Machine-learning estimates, not calculations

1. alpha-quartz GeO2 [P3121], nearest-neighbour pair of Zn occupying one Ge site and substitutional P on the Ge site: ML-predicted HSE06 (remark: shallow levels aren't counted) +1/0 thermodynamic level (from VBM) 1.39 eV
2. rutile SnO2, Mn substituting for Sn beside an Al_Sn substitution: estimated HSE06 binding energy evaluated at mid-gap 0.22 eV
3. α-quartz SiO2 [P3221], Lu_Si-S_O pair: ML-predicted HSE06 energy released by the reaction Lu_Si(+1) + S_O(+2) → Lu_Si–S_O(+3) 4.42 eV
4. cubic BAs [F-43m], Be on B's site next to Cl on As's site: ML-predicted HSE06 binding energy (positive if they attract) (between neutral defects) 2.61 eV
5. 3C-SiC, In_Si-V_Si pair in charge state -1: ML-r2SCAN kinetic barrier to long-range diffusion 4.86 eV
6. cuprite Cu2O, mobile interstitial Co, q = +3: estimated r2SCAN migration barrier 0.76 eV
7. cubic CaF2, substitutional Re on the Ca sublattice next to a missing Ca atom: ML-HSE06 (remark: shallow levels aren't counted) transition level above valence band (-1/-2) 7.36 eV
8. hexagonal La2O3, single Al atom replacing La directly beside one Zn atom in place of a host La atom: ML-HSE06 charge-conserving binding energy for Al_La(+1) + Zn_La(0) → Al_La–Zn_La(+1) 0.52 eV
9. bulk 2H-MoS2, Cl on S's site next to interstitial Ni: ML-predicted HSE06 binding energy (positive if they attract) (Cl_S(0) + Ni_i(0) → Cl_S–Ni_i(0)) 0.09 eV
10. β-Ga2O3, S at a site normally held by O in the first coordination shell of Y substituting for Ga: ML-HSE06 binding energy (positive if they attract) (S_O(+4) + Y_Ga(0) → S_O–Y_Ga(+4)) 0.05 eV
11. wurtzite GaN [P63mc], Se on N's site next to interstitial Fe: ML-estimated HSE06 complex binding energy, Se_N(+1) + Fe_i(+2) → Se_N–Fe_i(+3) -1.02 eV
12. HfZrO4 [Pc], migration of interstitial Ta, ordered ferroelectric, charge +2: ML-r2SCAN rate-limiting migration barrier 2.32 eV
13. zircon-type ZrSiO4, substitutional silicon on the zirconium sublattice paired with the silicon vacancy: surrogate HSE06 binding energy with the Fermi level at mid-gap 1.03 eV
14. diamond cubic Si [Fd-3m], Cl interstitial paired with a Cr atom at an interstitial site: ML-estimated HSE06 pair binding energy (Cl_i(+1) + Cr_i(+1) → Cl_i–Cr_i(+2)) 0.14 eV
15. tetragonal ZrO2, interstitial Sb atoms, q = -1: ML-estimated r2SCAN migration barrier 0.95 eV
16. wurtzite AlN, Al on the N site next to Li substituting for Al: ML-HSE06 (remark: shallow levels aren't counted) (+3/+2) level measured from the valence band maximum 1.98 eV